Estimates, from a fitted model

Columns: ML-estimated lattice constant a [nm]; ML-estimated Debye temperature [K]
Ca1.03Mn0.84Co0.0115Mg0.1035Fe0.015C2O6 (space group R-3) | 0.5282 511
BaSiSe (space group P213) | 0.719 239
Nd₂Fe₁₄.₀₆Cr₂.₉₄C₀.₇₁ (space group R3̄m) | 0.821 368
SmZnIn (space group P-62m) | 0.647 280
Li₂KFeF₆ (space group Fm3̄m) | 0.759 410
Lu2RhC (space group P63/mmc) | 0.3691 249
TmMo₆Se₈ Chevrel phase | 0.969 255
Ba₀.₇Sr₀.₃MnO₃ (space group P6₃/mmc) | 0.5720 419
DySiPd (space group P2₁3) | 0.660 286
Zn₀.₁₅Cd₂.₈₅As₂ (space group I4₁/acd) | 1.311 190
CrRu (space group P6₃/mmc) | 0.2962 439
Ba₆Gd₂Te₃O₁₈ (space group R3̄m) | 0.677 362
KCs₂NdCl₆ (space group Fm3̄m) | 1.118 165
Na₃SiAs₃SeS₉ (space group P2₁3) | 0.998 223
LiCoAlF6 (space group P42/mnm) | 0.5143 542
KMn2Zn3Cl12O30 (space group P6cc) | 0.962 249
ZrIrGa (space group P6̄2m) | 0.711 271
KZnCoF₆ (space group P4₂/mnm) | 0.677 349
Zr4MnSb2 (space group I4/mcm) | 0.943 293
Zr₅Ru₃ (space group P6₃/mcm) | 0.719 280
Ce33Fe13B18N34 (space group Im-3m) | 0.6083 387
CaCu₂Se₂ (space group P3̄m1) | 0.4096 254
YRh₃B₀.₅₈C₀.₄₂ (space group Pm3̄m) | 0.4159 363
LaAl₄ (space group I4/mmm) | 0.4774 390
Bi4Te1.2S1.8 (space group R-3m) | 0.4273 153
TbSn₂₀Ir₂ (space group Fd3̄m) | 1.037 204
Y2Re2O7 (space group Fd-3m) | 1.082 493
YbNi₂Si₂ (space group I4/mmm) | 0.3925 348
GeMo₂ (space group Fd3̄m) | 0.839 454
Rh₆MgS₁₂ (space group R3̄) | 0.841 360
PrSr₄As₁₂ (space group Im3̄) | 0.999 242
Hf₆Sn₁₆Ir₇ (space group Fm3̄m) | 0.842 238